Output of a DFT surrogate (not calculations)

1. monoclinic Zr₅Sn₃I₄N₄O₆ (C2): ML-r2SCAN+rVV10 effective mass of a hole (m*h) 0.78 mₑ
2. tetragonal Cs₅S₂Br (I4/mcm): ML-r2SCAN+rVV10 effective mass of a hole (m*h) 3.5 mₑ
3. rhombohedral RbTlAg₂F₆ (R3): ML-r2SCAN+rVV10 effective mass of a hole (m*h) 7.5 mₑ
4. triclinic K₂RbTl₃B₆F₂₄ (P-1): ML-r²SCAN effective mass of a hole (m*h) 11.8 mₑ
5. tetragonal La₄Cu₄O₄Se₃S (P4mm): ML-r²SCAN effective mass of a hole (m*h) 0.95 mₑ
6. orthorhombic Rb₂ZnGe (Cmcm): ML-r²SCAN effective mass of a hole (m*h) 1.38 mₑ
7. trigonal KAgTeCl₆ (P312): ML-r2SCAN+rVV10 effective mass of a hole (m*h) 14.1 mₑ
8. tetragonal Li₃As₇O₁₉ (I-42d): ML-r²SCAN effective mass of a hole (m*h) 7.8 mₑ
9. LiAl3V3Ga2P3O19 (P-42m): ML-r2SCAN+U effective mass of a hole (m*h) 27.1 mₑ
10. monoclinic NaZrVO₅ (C2/c): ML-r²SCAN effective mass of a hole (m*h) 2.64 mₑ
11. trigonal C₁₈H₁₈N₂O₆ (P31m): ML-r2SCAN+rVV10 effective mass of a hole (m*h) 6.8 mₑ
12. tetragonal Sr₅OSe₄ (I4): ML-r²SCAN effective mass of a hole (m*h) 1.07 mₑ
13. monoclinic Ca₂OFCl (C2/m): ML-r2SCAN+rVV10 effective mass of a hole (m*h) 7.6 mₑ
14. monoclinic K₄GdHg₂I₇ (C2/c): ML-r2SCAN+rVV10 effective mass of a hole (m*h) 2.94 mₑ
15. tetragonal NiSTeO₆ (P4₂nm): ML-r²SCAN effective mass of a hole (m*h) 3.3 mₑ
16. monoclinic Ba₁₁La₃Mg₂Ru₃O₂₂ (C2/c): ML-r²SCAN effective mass of a hole (m*h) 13.1 mₑ
17. triclinic NiCr₃As₂(PO₄)₆ (P1): ML-r2SCAN+U effective mass of a hole (m*h) 14.7 mₑ
18. orthorhombic TlSrCl₃ (Pnma): ML-r2SCAN+rVV10 effective mass of a hole (m*h) 2.98 mₑ
19. monoclinic FeSc₃O₆ (C2): ML-r2SCAN+U effective mass of a hole (m*h) 7.4 mₑ
20. orthorhombic Mn₃SnBi₃AsF₂₀ (Pbcm): ML-r²SCAN effective mass of a hole (m*h) 9.6 mₑ
21. RbSc(CO3)2 (C2/c): ML-r²SCAN effective mass of a hole (m*h) 4.3 mₑ
22. triclinic C₉H₁₃I₂CuSb₃ (P-1): ML-r2SCAN+rVV10 effective mass of a hole (m*h) 4.7 mₑ
23. Pa2Se7O2 (C2/m): ML-r2SCAN+rVV10 effective mass of a hole (m*h) 0.96 mₑ
24. K3SbNp2O9 (P-3m1): ML-r²SCAN effective mass of a hole (m*h) 5.6 mₑ